Estimates, from a fitted model

Columns: ML-estimated relative permittivity; ML-estimated mean atomic volume [Å³ per atom]; ML-estimated total thermal conductivity [W/(m K)]; ML-estimated formation enthalpy [eV/atom]
Ba2ErTaO6: 32 14.96 3.26 -3.52
Gd2SiB2S8: 13 19.55 1.53 -1.33
Cd2H3BrO3: 9 13.14 2.14 -1.16
BaF3Mn: 11 15.72 2.31 -3.39
Tc2MgCo3O9: 12 10.86 3.63 -1.71
Ga3H5C4N6: 5.5 12.68 3.72 -0.10
SnTl2As2O10: 12 13.64 3.66 -1.34
Ta3Nd2Rb3Cl2O11: 28 17.35 1.46 -3.04